Machine-learning estimates, not calculations

| Crystal | Symmetry | Case | Theory | Remark | Result |
|---|---|---|---|---|---|
| monoclinic ZrO2 | P21/c | La on Zr's site next to Re on Zr's site | ML-HSE06 hybrid DFT | - | pair binding energy (La(Zr)^- + Re(Zr)^+ → (La(Zr)–Re(Zr))^0, isolated defects minus complex) 0.41 eV |
| bixbyite In2O3 | - | Si replacing In next to Be replacing In (Si(In)–Be(In)) | ML-estimated HSE06 hybrid DFT | - | pair binding energy (neutral pair from neutral constituents, isolated defects minus complex) 2.1 eV |
| α-Al2O3 | R-3c | In replacing Al next to Ga replacing Al (In(Al)–Ga(Al)) | ML-estimated HSE06 hybrid DFT | shallow levels aren't counted | (0/2-) CTL above the VBM 7.36 eV |
| SiC | P63mc | Nb migration by the vacancy mechanism, 4H, on Si's site, paired with a vacancy of Si, charge +1 | ML-estimated r2SCAN meta-GGA | - | migration barrier 5.68 eV |
| HfO2 | Pca21 | Cd on Hf's site next to Si on Hf's site | ML-HSE06 hybrid DFT | - | pair binding energy (Cd(Hf)^2- + Si(Hf)^2- → (Cd(Hf)–Si(Hf))^4-, isolated defects minus complex) -0.14 eV |
| sinoite (Si2N2O) | - | Ni at an interstitial site next to F replacing O (Ni(i)–F(O)) | surrogate HSE06 hybrid DFT | - | pair binding energy (F(O)^+ + Ni(i)^0 → (F(O)–Ni(i))^+, isolated defects minus complex) 0.55 eV |
| Si | - | Mn at an interstitial site next to substitutional Pd (Mn(i)–Pd(Si)) | ML-HSE06 hybrid DFT | shallow levels aren't counted | (0/-) CTL above the VBM 0.99 eV |
| AlN | - | Zr replacing Al next to Nb replacing Al (Zr(Al)–Nb(Al)) | ML-HSE06 hybrid DFT | - | pair binding energy (neutral pair from neutral constituents, isolated defects minus complex) 1.05 eV |
| Ge | - | substitutional P next to substitutional N (P(Ge)–N(Ge)) | ML-estimated HSE06 hybrid DFT | - | pair binding energy (neutral pair from neutral constituents, isolated defects minus complex) 1.47 eV |
| β-Ga2O3 | - | diffusion of Ga-site Nb via Ga vacancies, 1- charge state | estimated r2SCAN meta-GGA | - | migration barrier 2.63 eV |
| zinc-blende SiGe | F-43m | Ga on Si's site next to Zn on Ge's site, an ordered alloy | ML-predicted HSE06 hybrid DFT | shallow levels aren't counted | (-/2-) CTL above the VBM 0.27 eV |
| alpha-quartz GeO2 | P3121 | Sb replacing Ge next to P replacing Ge (Sb(Ge)–P(Ge)) | estimated HSE06 hybrid DFT | - | pair binding energy (Fermi level at the host's own trapped hole's level, isolated defects minus complex) -0.61 eV |
| ceria (CeO2) | - | N at an interstitial site next to Li at an interstitial site (N(i)–Li(i)) | ML-estimated HSE06 hybrid DFT | shallow levels aren't counted | (3+/2+) CTL above the VBM 1.55 eV |
| GaN | - | Ga interstitial next to O replacing N (Ga(i)–O(N)) | ML-HSE06 hybrid DFT | - | pair binding energy (O(N)^+ + Ga(i)^3+ → (O(N)–Ga(i))^4+, isolated defects minus complex) -1.9 eV |
| ZnTe | - | Ta replacing Zn next to In replacing Zn (Ta(Zn)–In(Zn)) | ML-predicted HSE06 hybrid DFT | shallow levels aren't counted | (2+/+) CTL above the VBM 1.41 eV |
| alpha-SnO | - | Sn interstitial next to Li at an interstitial site (Sn(i)–Li(i)) | surrogate HSE06 hybrid DFT | - | pair binding energy (EF at midgap, isolated defects minus complex) -0.25 eV |
| zinc-blende ZnSe | F-43m | O on Se's site next to Ta on Zn's site | estimated HSE06 hybrid DFT | - | pair binding energy (O(Se)^0 + Ta(Zn)^- → (O(Se)–Ta(Zn))^-, isolated defects minus complex) 0.35 eV |
| fluorite CaF2 | - | Te replacing F next to La replacing Ca (Te(F)–La(Ca)) | ML-estimated HSE06 hybrid DFT | - | pair binding energy (neutral pair from neutral constituents, isolated defects minus complex) 5.55 eV |
| CdTe | - | migration of the Hf interstitial, neutral charge state | surrogate r2SCAN meta-GGA | - | migration barrier 1.14 eV |
| ZnO | P63mc | Ni migration by the interstitial mechanism, wurtzite, charge 0 | ML-predicted HSE06 hybrid DFT | - | migration barrier 0.79 eV |
| InGaZnO4 | P2/m | Y on In's site next to interstitial F, an ordered alloy | ML-estimated HSE06 hybrid DFT | shallow levels aren't counted | (0/-) CTL above the VBM 0.95 eV |
| zincblende BAs | - | migration of the Ni interstitial, 1+ charge state | estimated HSE06 hybrid DFT | - | migration barrier 1.16 eV |
| rhombohedral perovskite AlLaO3 | - | Sn replacing La next to Ca replacing La (Sn(La)–Ca(La)) | ML-estimated HSE06 hybrid DFT | - | pair binding energy (Ca(La)^+ + Sn(La)^+ → (Ca(La)–Sn(La))^2+, isolated defects minus complex) 0.21 eV |
| tetragonal TiSrO3 | - | Nb replacing Ti next to B replacing Sr (Nb(Ti)–B(Sr)) | ML-HSE06 hybrid DFT | shallow levels aren't counted | (3+/2+) CTL above the VBM 0.34 eV |